Formula  Method  Remark  Unrelaxed work of separation [J/m²]
amorphous Al2O3 with a crystalline WLaC2 metal gate, with 2 interfacial O atoms per nm²  ML-r2SCAN  a learned potential made the glass  2.78